Machine-learning estimates, not calculations

rhombohedral perovskite LaAlO3, pair made of a substitutional Mn impurity at the La site and a substitutional P impurity at the Al site; ML-hybrid DFT (HSE06); binding energy Eb (Fermi energy at the conduction band edge, positive means attraction) 0.62 eV
sphalerite-type CdTe, pair made of a substitutional I impurity at the Te site and interstitial H; ML-predicted hybrid DFT (HSE06); binding energy Eb (I_Te^{•} + H_i^{•} -> (I_Te-H_i)^{••}, positive means attraction) -0.21 eV
wurtzite BeO in P63mc, B on Be's site next to Ti on Be's site; surrogate hybrid DFT (HSE06); binding energy Eb (Fermi energy at the valence band edge, positive means attraction) -1.26 eV
HfO2 in Pca21, no. 29, pair made of a substitutional La impurity at the Hf site and a substitutional P impurity at the O site; ML-predicted hybrid DFT (HSE06); binding energy Eb (neutral defects, positive means attraction) 2.55 eV
zircon-type HfSiO4, pair made of a substitutional Nb impurity at the Hf site and a Si-on-Hf antisite; estimated hybrid DFT (HSE06); binding energy Eb (neutral defects, positive means attraction) 0.13 eV
2H-MoS2 in P63/mmc, Sn on Mo's site next to Ta on Mo's site; ML-estimated hybrid DFT (HSE06); binding energy Eb (Sn_Mo^{×} + Ta_Mo′ -> (Sn_Mo-Ta_Mo)′, positive means attraction) -0.07 eV
diamond cubic Si in Fd-3m, Ag on Si's site next to interstitial Cu; estimated hybrid DFT (HSE06); binding energy Eb (Ag_Si′ + Cu_i^{×} -> (Ag_Si-Cu_i)′, positive means attraction) 1.27 eV
w-AlN, pair made of a substitutional Re impurity at the Al site and interstitial H; estimated hybrid DFT (HSE06); binding energy Eb (Re_Al′ + H_i′ -> (Re_Al-H_i)′′, positive means attraction) 0.04 eV
hexagonal La2O3 in P-3m1, no. 164, pair made of a substitutional Fe impurity at the La site and a substitutional Zr impurity at the La site; ML-predicted hybrid DFT (HSE06); binding energy Eb (Fermi energy at the conduction band edge, positive means attraction) 0.23 eV
bixbyite In2O3 in Ia-3, Be on In's site next to Ca on In's site; surrogate hybrid DFT (HSE06); binding energy Eb (Be_In^{•} + Ca_In′ -> (Be_In-Ca_In)^{×}, positive means attraction) 1.1 eV
alpha-Al2O3, pair made of a substitutional N impurity at the O site and a substitutional Sn impurity at the Al site; estimated hybrid DFT (HSE06); binding energy Eb (Fermi energy at mid-gap, positive means attraction) 1.25 eV
wurtzite GaN in P63mc, Si on N's site next to a vacancy of Ga; surrogate hybrid DFT (HSE06); binding energy Eb (Si_N^{•} + V_Ga^{•} -> (Si_N-V_Ga)^{••}, positive means attraction) 6.1 eV